cubic RuScLiTe (F-43m) | ML-r2SCAN meta-GGA | estimated least direct gap with spin-orbit coupling: 0.8 eV
tetragonal Pd2ZrPtSb2 (I-42d) | ML-HSE06 hybrid DFT | estimated least direct gap with spin-orbit coupling: 1.0 eV
orthorhombic AcMgPH2 (Cmcm) | ML-HSE06 hybrid DFT | estimated least direct gap with spin-orbit coupling: 1.6 eV
K3Sb(PO3)3F3 (Cmc21) | ML-HSE06 hybrid DFT | estimated least direct gap with spin-orbit coupling: 5.8 eV
monoclinic C20H12Cl2RbN2 (P2/c) | ML-HSE06 hybrid DFT | estimated least direct gap with spin-orbit coupling: 1.2 eV
monoclinic Rb6SeI2Cl2 (C2/m) | ML-r2SCAN+rVV10 | estimated least direct gap with spin-orbit coupling: 2.3 eV
trigonal SnCsN (P-3m1) | ML-r2SCAN+rVV10 | estimated least direct gap with spin-orbit coupling: 1.1 eV
orthorhombic CdCu6Si3Ag2Se3S9 (Pmm2) | ML-r2SCAN meta-GGA | estimated least direct gap with spin-orbit coupling: 1.0 eV
monoclinic LaAgRbCl5 (C2/c) | ML-HSE06 hybrid DFT | estimated least direct gap with spin-orbit coupling: 5.1 eV
tetragonal V5CdRb4O15Cl (P4) | ML-r2SCAN meta-GGA | estimated least direct gap with spin-orbit coupling: 2.5 eV
monoclinic Ta3BiBa3O12 (C2/m) | ML-HSE06 hybrid DFT | estimated least direct gap with spin-orbit coupling: 3.7 eV
monoclinic Si8H8F4I2O2 (P21/c) | ML-r2SCAN+rVV10 | estimated least direct gap with spin-orbit coupling: 3.1 eV
Cs3KHg2H8 (P-3m1) | ML-r2SCAN meta-GGA | estimated least direct gap with spin-orbit coupling: 3.8 eV
triclinic MnCuCsF6 (P-1) | ML-r2SCAN meta-GGA | estimated least direct gap with spin-orbit coupling: 1.0 eV
Ag2ZnGeSe2S2 (Pmn21) | ML-GW (G₀W₀@r2SCAN) | estimated least direct gap with spin-orbit coupling: 1.4 eV
Ac3LaAs2N2 (P-421m) | ML-r2SCAN+rVV10 | estimated least direct gap with spin-orbit coupling: 0.3 eV